Machine-learning estimates for materials that may not exist.

an ML model of the study of adsorption in HSE06 (starting from r2SCAN's structures) predicts that the (11-1) surface of Ba7LiMg7AlO16 (P-1) has an E_ad of F using HSE06 of -0.39 eV. ML-r2SCAN meta-GGA predicts that hexagonal ThNi3 (11-22) (P6_3/mmc) has a surface formation energy of 1.62 J/m2. ML-r2SCAN+rVV10 with HSE06 band edges gives the As(0001)/monolayer GaSe contact (remark: this method failed a lab check) an n-type barrier height of 0.97 eV. ML-r2SCAN with HSE06's shift predicts that amorphous Si72Zr17La11 oxynitride with 43% N (remark: a learned potential made the glass; this method failed a lab check) has an estimated optical band gap E_g from the Tauc plot of 3.97 eV. ML-r2SCAN with HSE06's shift predicts that amorphous Si70B19Al11 oxynitride with 30% N (remark: a learned potential made the glass; this method failed a lab check) has an estimated optical band gap E_g from the Tauc plot of 5.58 eV. ML-r2SCAN+rVV10 gives monoclinic Ge8IrO2 (110) (C2/m) a work function φ of 4.81 eV. ML-HSE06 hybrid DFT gives amorphous SiAlTiOx (Si:Al:Ti = 45:44:11) (remark: a learned potential made the glass) an estimated E_g including tail states of 4.47 eV. ML-r2SCAN and r2SCAN+rVV10 predicts that trigonal BaMgZnSi3P6 (P3m1) has a static relative permittivity of 13.9. ML-r2SCAN meta-GGA predicts that cubic TaNb15Co16Ge12Si4 (I-43m) has a bulk modulus B_0 of 203 GPa. ML-r2SCAN meta-GGA predicts that trigonal HfZr2C3 (11-20) (P-3m1) has a surface formation energy of 2.48 J/m2. an ML model of a dielectric-dependent hybrid with spin–orbit coupling gives the β-(Al0.25Ga0.75)2O3/β-(Al0.75In0.25)2O3 heterojunction, coherently strained to (−201)-oriented β-Al1.25In0.5Ga0.25O3 (remark: this method failed a lab check) a band offset CBM(β-Al1.5In0.5O3) − CBM(β-Al0.5Ga1.5O3) of 0.70 eV. ML-r2SCAN with HSE06's shift predicts that amorphous As–Te–S (4 at.% As, 26 at.% Te and 70 at.% S) (remark: a learned potential made the glass; this method failed a lab check) has an estimated optical band gap E_g from the Tauc plot of 1.17 eV. ML-r2SCAN meta-GGA predicts that orthorhombic Y3Hf2Al7Co2Ag3 (010) (Pmmn) has a work function φ of 3.58 eV. ML-r2SCAN meta-GGA gives the (010) surface of Na3B5O9·H2O (Pca21) (from the bulk band edges) an ionisation energy of 6.46 eV. ML-PBEsol+U predicts that triclinic Fe3Co3Cu3Ni2SeO12 (P1) has a static relative permittivity of 14.6. ML-r2SCAN meta-GGA predicts that monoclinic Y3Zr32Ag21Au8 (Pm) has an estimated energy band gap of 0.00 eV. ML-r2SCAN meta-GGA gives Y3AgSnSe7 (P63) a conduction-band effective mass of 0.60 m_e. ML-HSE06 hybrid DFT predicts that monoclinic NH4ZrF5·H2O (P2_1/c) has an estimated energy band gap of 8.02 eV. ML-r2SCAN meta-GGA predicts that a dilute Ag solute in Ca (Im-3m) has a dissolution energy from the elemental solute of 0.12 eV. ML-r2SCAN with HSE06 band edges gives the CoAl/ZnO(0001) interface (remark: this method failed a lab check) an n-type barrier height of -0.84 eV. ML-HSE06 hybrid DFT predicts that rhombohedral Cs2LiV3F12 (R-3) has an estimated energy band gap of 3.29 eV. ML-r2SCAN+rVV10 gives FeS in bilayer form (remark: this method failed a lab check) a work of separation W_sep of 0.329 J/m2. ML-r2SCAN meta-GGA predicts that tetragonal Mn15Nb6Sb4O5 (P4mm) has a plasma frequency of 2.00 eV. ML-r2SCAN+rVV10 with HSE06 band edges gives P-6m2 WN(0001) on Pm-3m TlBr(110) (remark: this method failed a lab check) an n-type barrier height of -0.01 eV.